Machine-learning estimates, not calculations

{"formula": "Pm-3m AuZn(110) on top of Pnma molybdenum trioxide (100)", "xc": "ML-predicted r2SCAN+rVV10", "remark": "this method failed a lab check: work of separation", "W_sep [J/m²]": 0.7}
{"formula": "I4/mmm TiGa3(001) on top of P4/mmm MnIr(101)", "xc": "ML-predicted r2SCAN+rVV10", "W_sep [J/m²]": 3.9}
{"formula": "Cmcm Pd3S(001) on top of C2/m SrBi2O4(100)", "xc": "ML-predicted r2SCAN+rVV10", "remark": "this method failed a lab check: work of separation", "W_sep [J/m²]": 0.9}
{"formula": "P6/mmm TiB2(10-12) on Fd-3m LaMg2(110)", "xc": "ML-predicted r2SCAN+rVV10", "W_sep [J/m²]": 3.2}
{"formula": "P63/mmc rhenium(10-10) on top of P-3m1 SrMg2Sb2(10-11)", "xc": "ML-predicted r2SCAN+rVV10", "remark": "this method failed a lab check: work of separation", "W_sep [J/m²]": 1.7}
{"formula": "P63/mmc MoSe2(0001) on Pm-3m KMgF3(100)", "xc": "ML-predicted r2SCAN+rVV10", "W_sep [J/m²]": 0.4}
{"formula": "F-43m ScAuSn(100) on F-43m ZrCoBi(110)", "xc": "ML-predicted r2SCAN+rVV10", "W_sep [J/m²]": 1.9}
{"formula": "C2/c Cu6Sn5(001) on top of Pm-3m Cu3Au(100)", "xc": "ML-predicted r2SCAN+rVV10", "W_sep [J/m²]": 2.6}